{"formula": "LaNb₃Cu₄Si₇Pd", "sg": "#38", "xc": "ML-r²SCAN", "unscreened plasma frequency [eV]": 2.46}
{"formula": "HfMg₂Sc₂", "sg": "#166", "xc": "ML-r²SCAN", "unscreened plasma frequency [eV]": 2.88}